formula	space group	functional	remark	result
BeCo/amorphous ZrO<sub>2</sub> stack, with 7 interfacial O atoms per nm²	-	ML-r2SCAN	a learned potential made the glass; this method failed a lab check	effective work function 4.2 eV
Mg₃Ge₂RuF₁₈	P1̄	ML-r2SCAN	-	formation energy from the elements -2.9 eV atom⁻¹
a-Ga<sub>10</sub>As<sub>6</sub>Te<sub>63</sub>S<sub>21</sub> (at.%)	-	ML-r2SCAN+D3	a learned potential made the glass	predicted E<sub>g</sub> excluding tail states 1.0 eV
Ba<sub>53</sub>Sn<sub>31</sub>Zr<sub>16</sub> metallic glass (at.%)	-	ML-r2SCAN with HSE06's shift	a learned potential made the glass; this method failed a lab check	predicted optical band gap (Tauc) 1.8 eV